Estimates, from a fitted model

For each compound: ML-estimated band gap [eV]; ML-estimated heat of formation [eV/atom]; ML-estimated Debye temperature [K]; ML-estimated volume per atom [Å³]; ML-estimated bulk modulus K [GPa]
HfK₅As₃: 1.1 -0.69 180 32.9 21.0
Al₀.₁₃₅Ga₀.₃₆₅In₀.₅As: 1.0 -0.37 280 25.1 67
Hf₂PrF₁₁: 8.9 -4.1 320 14.87 61
SnNa₂BaO₄ (I-42m): 3.7 -2.2 330 15.77 64
Rb₂TiI₅.₁Se₀.₉: 0.9 -1.2 110 39.3 12.6
BaSc2GeSe6: 1.5 -1.5 230 25.8 44.8
Fe₂BiNdO₆: 1.9 -2.2 400 12.27 147
In₄NdNaSe₈: 1.7 -1.0 190 26.3 41.7